Surrogate-model predictions

crystal; method; remark; separation work [J/m2]
Cu3VS4(110) (P-43m)/Mg2Si(110) (Fm-3m) junction; ML-estimated r2SCAN+rVV10; -; 1.1
Ca2Si(011) (Pnma)/Bi2Sn2O7(110) (Fd-3m) junction; ML-estimated r2SCAN+rVV10; -; 1.9
BaTiO3(100) (P4mm)/AgCuS(010) (Cmcm) junction; ML-estimated r2SCAN+rVV10; -; 0.6
Pd(110) (Fm-3m)/RaF2(111) (Fm-3m) junction; ML-estimated r2SCAN+rVV10; this method failed a lab check: work of separation; 1.5